Surrogate-model predictions

Compound  Method  Remark  Work of separation (WoS) [J/m²]
Pm-3m TiTc(100) on R-3m KPrS2(10-14)  ML-r2SCAN+rVV10  this method failed a lab check: work of separation  1.67
Pm-3m Sc3InN(110) on top of P-4m2 InGaSb2(100) [zincblende (110)]  ML-r2SCAN+rVV10  this method failed a lab check: work of separation  2.11
P63/mmc Ta2GaC(0001) on top of I41/amd CaCrO4(110)  ML-r2SCAN+rVV10  this method failed a lab check: work of separation  2.7
Pm-3m SmRh(100) on Fm-3m BaSe(100)  ML-r2SCAN+rVV10  this method failed a lab check: work of separation  1.21
P41212 SiO2(101) on R-3 NiTiO3(0001)  ML-r2SCAN+rVV10  -  1.31
R-3m Sr3V2O8(01-12) on top of R-3m Ba3P2O8(01-15)  ML-r2SCAN+rVV10  -  0.92
Cmcm Nb2B3(010) on P63/mmc Zr(10-10)  ML-r2SCAN+rVV10  -  4.21
I4/mmm ZrH2(101) on top of Cmcm HfSi2(001)  ML-r2SCAN+rVV10  -  2.15
Pm-3m SrTl(110) on top of Fm-3m Rb2Se(110)  ML-r2SCAN+rVV10  this method failed a lab check: work of separation  0.75
I4/mmm Gd2BiO2(001) on P63/mmc AuSn(0001)  ML-r2SCAN+rVV10  -  2.6
P-6m2 WN(0001) on top of P63/mmc C(0001)  ML-r2SCAN+rVV10  -  1.01
I41/a BaWO4(101) on top of I41/a SrMoO4(001)  ML-r2SCAN+rVV10  -  0.54
P-421c Pd4S(001) on top of Pm-3m CoGa(110)  ML-r2SCAN+rVV10  -  3.35
P6222 NbGe2(10-10) on top of Pm-3m HfRu(110)  ML-r2SCAN+rVV10  -  3.38
P4/mmm TiAl(110) on top of Pm-3m TbMg(100)  ML-r2SCAN+rVV10  -  2.43
Fm-3m CoSi2(111) on top of P-3m1 CaMg2As2(10-11)  ML-r2SCAN+rVV10  this method failed a lab check: work of separation  1.03